Estimates for ideal, clean interfaces

the ThGe(100) (Fm3̄m)/Sr₄As₂O(101) (I4/mmm) interface was studied in surrogate r2SCAN+rVV10 (remark: this method failed a lab check: work of separation), where its work of separation equals 0.85 J/m^2.
Within surrogate r2SCAN+rVV10, the CoAl(100) (Pm3̄m)/SiO₂(101) (P4₁2₁2) interface (remark: this method failed a lab check: work of separation) is found to have a work of separation of 2.76 J/m^2.
the YbPd(111) (Pm3̄m)/LaRh₂(111) (Fd3̄m) interface was studied in surrogate r2SCAN+rVV10, where its work of separation equals 2.78 J/m^2.
the Pb(111) (Fm3̄m)/HfIr₃(111) (Pm3̄m) interface was studied in surrogate r2SCAN+rVV10, where its work of separation equals 2.58 J/m^2.
Within surrogate r2SCAN+rVV10, the Tc(101̄0) (P6₃/mmc)/Fe₂B(101) (I4/mcm) interface is found to have a work of separation of 4.42 J/m^2.
Within surrogate r2SCAN+rVV10, the Bi₂Ru₂O₇(111) (Fd3̄m)/Pm(0001) (P6₃/mmc) interface is found to have a work of separation of 4.45 J/m^2.
the PrHg(111) (Pm3̄m)/Nb₂GaC(0001) (P6₃/mmc) interface was studied in surrogate r2SCAN+rVV10, where its work of separation equals 2.83 J/m^2.
the PtGe₂(110) (Pnnm)/NbB(001) (Cmcm) interface was studied in surrogate r2SCAN+rVV10, where its work of separation equals 3.09 J/m^2.
Within surrogate r2SCAN+rVV10, Fm-3m SnF3(100) on Pm-3m UO3(110) is found to have a work of separation of 0.76 J/m^2.
Within surrogate r2SCAN+rVV10, P-3m1 BaMg2As2(0001) on Pnma Sb2S3(100) is found to have a work of separation of 0.43 J/m^2.
the Co(0001) (P6₃/mmc)/LiOH(001) (P4/nmm) interface was studied in surrogate r2SCAN+rVV10 (remark: this method failed a lab check: work of separation), where its work of separation equals 0.28 J/m^2.
Within surrogate r2SCAN+rVV10, Pm-3m TbZn(110) on Fm-3m Ag(100) is found to have a work of separation of 2.21 J/m^2.
the TiAl(101) (P4/mmm)/YCo₅(0001) (P6/mmm) interface was studied in surrogate r2SCAN+rVV10, where its work of separation equals 4.86 J/m^2.
the Nb₂GaC(0001) (P6₃/mmc)/Ac₂O₃(0001) (P3̄m1) interface was studied in surrogate r2SCAN+rVV10 (remark: this method failed a lab check: work of separation), where its work of separation equals 1.61 J/m^2.
the Cr₃C₂(001) (Pnma)/Hf(0001) (P6₃/mmc) interface was studied in surrogate r2SCAN+rVV10, where its work of separation equals 4.74 J/m^2.
Within surrogate r2SCAN+rVV10, the VH₂(111) (Fm3̄m)/BN(110) (F4̄3m) interface (remark: this method failed a lab check: work of separation) is found to have a work of separation of 1.45 J/m^2.
the ZrB₁₂(110) (Fm3̄m)/Li₂Se(110) (Fm3̄m) interface was studied in surrogate r2SCAN+rVV10 (remark: this method failed a lab check: work of separation), where its work of separation equals 1.37 J/m^2.
Within surrogate r2SCAN+rVV10, the ZrC(100) (Fm3̄m)/NiSb(101̄1) (P6₃/mmc) interface is found to have a work of separation of 2.26 J/m^2.
Within surrogate r2SCAN+rVV10, the NdMg₂(111) (Fd3̄m)/Os(0001) (P6₃/mmc) interface is found to have a work of separation of 3.49 J/m^2.
the LiZnP(110) (F4̄3m)/YScO₃(100) (Pnma) interface was studied in surrogate r2SCAN+rVV10, where its work of separation equals 1.42 J/m^2.
ε-TaN-type TaN(112̄0) covered by CuAu(101) was studied in surrogate r2SCAN+rVV10 (remark: this method has passed no lab check, and failed one on pairs that react), where its work of separation equals 1.57 J/m^2.
Within surrogate r2SCAN+rVV10, the In(110) (I4/mmm)/NbAs(001) (I4₁md) interface is found to have a work of separation of 3.06 J/m^2.
the MgIn₂S₄(100) (Fd3̄m)/ZnAl₂Se₄(100) (I4̄) interface was studied in surrogate r2SCAN+rVV10, where its work of separation equals 0.2 J/m^2.
Pm-3m RbCaF3(110) on Fm-3m CaF2(110) was studied in surrogate r2SCAN+rVV10, where its work of separation equals 0.78 J/m^2.
Within surrogate r2SCAN+rVV10, the Cu(110) (Fm3̄m)/HoHg(111) (Pm3̄m) interface is found to have a work of separation of 2.78 J/m^2.
Within surrogate r2SCAN+rVV10, R-3c Ni3C(01-12) on R-3m NaInS2(10-14) (remark: this method failed a lab check: work of separation) is found to have a work of separation of 1.68 J/m^2.
Within surrogate r2SCAN+rVV10, P6/mmm NbAu2(11-20) on P-3m1 TiTe2(0001) is found to have a work of separation of 1.31 J/m^2.
Within surrogate r2SCAN+rVV10, the Na(100) (Im3̄m)/YSF(101̄0) (P6₃/mmc) interface (remark: this method failed a lab check: work of separation) is found to have a work of separation of 0.56 J/m^2.
F-43m NdPdBi(110) on I-42m Cu2CdSnTe4(101) was studied in surrogate r2SCAN+rVV10, where its work of separation equals 1.31 J/m^2.
P-4m2 InGaP2(100) [zincblende (110)] on Pbca PdSe2(001) was studied in surrogate r2SCAN+rVV10, where its work of separation equals 0.45 J/m^2.
the VN(100) (Fm3̄m)/AlTaO₄(010) (Pbcn) interface was studied in surrogate r2SCAN+rVV10 (remark: this method failed a lab check: work of separation), where its work of separation equals 1.15 J/m^2.
Within surrogate r2SCAN+rVV10, the Hf₃Ge₂(110) (P4/mbm)/Ta₆S(001) (C2/c) interface is found to have a work of separation of 4.5 J/m^2.